TiZn$_2$/AlN(000$\bar{1}$) contact by ML-DFT-r2SCAN => interface energy 1.6 J/m²
IrTe$_2$/Ga$_2$AsSb(001) contact by ML-DFT-r2SCAN => interface energy 0.5 J/m²